# Approximate values from a learned model for possibly hypothetical materials

We ran ML-r²SCAN+rVV10 on Fm-3m Al(110) on R-3m NaYS2(10-14) and found that its interface dipole potential is 0.96 eV.

We ran ML-r²SCAN+rVV10 on a tetragonal AlInAs2(001) [zincblende (100)]/tetragonal ZnGeAs2(100) stack and found that its interface dipole potential is -0.22 eV.

We ran ML-r²SCAN+rVV10 on an AlB2-type YSi2(10-11)/cubic GaN(111)A stack and found that its interface dipole potential is -1.15 eV.

We ran ML-r²SCAN+rVV10 on a cubic VN(100)/orthorhombic Te2SO7(110) stack and found that its interface dipole potential is -1.59 eV.